Estimated by a model fitted to DFT

We ran ML-HSE06 on a substitutional Bi impurity next to a substitutional N impurity in diamond (carbon) and found that its binding energy of the complex for neutral pair from neutral constituents (> 0 is attractive) is 3.43 eV.